Estimated by a model fitted to DFT

ML-estimated r²SCAN gives the Lu–vacancy pair moving on the Ti sublattice in anatase titanium dioxide (charge state -5) a migration barrier of 2.32 eV.
ML-predicted r²SCAN predicts that the Mo–vacancy pair moving on the Si sublattice in orthorhombic nickel monosilicide has a migration barrier of 1.82 eV.
surrogate HSE06 predicts that the C–vacancy pair moving on the P sublattice in zinc-blende gallium phosphide (charge state +2) has a migration barrier of 2.47 eV.
ML-r²SCAN predicts that the Ge–vacancy pair moving on the Be sublattice in wurtzite beryllium oxide (charge state 0) has a migration barrier of 2.34 eV.
ML-estimated r²SCAN predicts that interstitial Fe diffusion in θ-aluminum oxide (charge state 0) has a migration barrier of 0.28 eV.
surrogate r²SCAN gives Ga migration by the interstitial mechanism in Ge (space group Fd-3m) (diamond-cubic, charge 0) a migration barrier of 0.84 eV.
surrogate r²SCAN predicts that interstitial As diffusion in zinc-blende ZnTe (charge state +1) has a migration barrier of 0.46 eV.
estimated r²SCAN gives the Au–vacancy pair moving on the Si sublattice in diamond-cubic silicon (charge state +1) a migration barrier of 1.18 eV.